Surrogate-model predictions

When Al(111) on a LaInO₃(010) (orthorhombic perovskite structure) substrate is calculated with ML-estimated r2SCAN+rVV10 (remark: this method failed a lab check: a work of adhesion's change between two substrates), the W_sep is 2.74 J m⁻².
We ran ML-estimated r2SCAN+rVV10 on cubic TiN(100) covered by tetragonal NbAs(101) and found that its W_sep is 1.54 J m⁻².